Estimated by a model fitted to DFT

compound, space group, system, functional, migration barrier [eV]
SiC, P63mc, "vacancy-mediated vanadium diffusion on the carbon sublattice, 4H, charge state -1", estimated r²SCAN, 4.62